A fitted model's guesses (not simulated directly)

non-crystalline Mg₀.₅₇Si₀.₄₃O₀.₇₄₅N₀.₄₅₇ by ML-r2SCAN meta-GGA (remark: a learned potential made the glass) => formation energy -2.18 eV/atom
non-crystalline 70Al₂O₃-30Ga₂O₃ (mol%) by ML-r2SCAN meta-GGA (remark: a learned potential made the glass) => formation energy -2.84 eV/atom
amorphous Si56Al41Ta3 oxide by ML-r2SCAN meta-GGA (remark: a learned potential made the glass) => formation energy -2.97 eV/atom
amorphous Sr62Sb38 oxynitride with 25% N by ML-r2SCAN meta-GGA (remark: a learned potential made the glass) => formation energy -2.08 eV/atom
amorphous Ge64Ta27Mg9 oxide by ML-r2SCAN meta-GGA (remark: a learned potential made the glass) => formation energy -2.42 eV/atom
amorphous Ga19Si13S44Te24 by ML-r²SCAN+D3 (remark: a learned potential made the glass) => formation energy -0.46 eV/atom
non-crystalline 63.6MgO-29.9Al₂O₃-6.5TiO₂ (mol%) by ML-r2SCAN meta-GGA (remark: a learned potential made the glass) => formation energy -2.99 eV/atom
amorphous As23Si6Te11S60 by ML-r²SCAN+D3 (remark: a learned potential made the glass) => formation energy -0.13 eV/atom
non-crystalline F₁₂Al₁₇Se₇₁ by ML-r²SCAN+D3 (remark: a learned potential made the glass) => formation energy -0.50 eV/atom
amorphous Si29Se71 by ML-r²SCAN+D3 (remark: a learned potential made the glass) => formation energy -0.35 eV/atom
amorphous As13Si9Te78 by ML-r²SCAN+D3 (remark: a learned potential made the glass) => formation energy 0.10 eV/atom
amorphous Si92Ta8 oxynitride with 12% N by ML-r2SCAN meta-GGA (remark: a learned potential made the glass) => formation energy -2.63 eV/atom